Estimated by a model fitted to DFT

Si, defect pair of vanadium at an interstitial site and a substitutional Bi impurity
functional: ML-HSE
remark: shallow levels aren't counted
(+1/+2) CTL above the VBM: 0.57 eV

4H-SiC, F(C)–B(Si) complex
functional: surrogate HSE
remark: shallow levels aren't counted
(+1/+2) CTL above the VBM: 1.81 eV

tungstenite (WS2) (space group P6_3/mmc, No. 194), O(i)–In(W) complex
functional: surrogate HSE
remark: shallow levels aren't counted
(−1/0) CTL above the VBM: 0.09 eV

alpha-SnO (space group P4/nmm), F on O's site next to interstitial Mn
functional: estimated HSE
remark: shallow levels aren't counted
(+2/+3) CTL above the VBM: 0.13 eV

cubic diamond (C), Cu(i)–Co(i) complex
functional: ML-HSE
remark: shallow levels aren't counted
(0/+1) CTL above the VBM: 2.78 eV

GaN, N(i)–Cr(i) complex
functional: surrogate HSE
remark: shallow levels aren't counted
(+2/+3) CTL above the VBM: 0.72 eV

α-quartz SiO2 (space group P3_221, No. 154), F(i)–Va(Si) complex
functional: ML-predicted HSE
remark: shallow levels aren't counted
(−1/0) CTL above the VBM: 2.59 eV

ZrSiO4 (space group I41/amd), Al on Zr's site next to interstitial Na
functional: ML-predicted HSE
remark: shallow levels aren't counted
(−2/0) CTL above the VBM: 6.35 eV

2H-MoS2, Li(i)–Va(S) complex
functional: ML-HSE
remark: shallow levels aren't counted
(0/+1) CTL above the VBM: 0.31 eV

anatase TiO2, S(O)–Hf(Ti) complex
functional: surrogate HSE
remark: shallow levels aren't counted
(+4/+6) CTL above the VBM: 1.78 eV

argutite (GeO2), I(O)–F(O) complex
functional: ML-estimated HSE
remark: shallow levels aren't counted
(+2/+3) CTL above the VBM: 0.07 eV

zinc-blende AlAs (space group F-43m), S on As's site next to interstitial Mn
functional: ML-estimated HSE
remark: shallow levels aren't counted
(0/+1) CTL above the VBM: 1.85 eV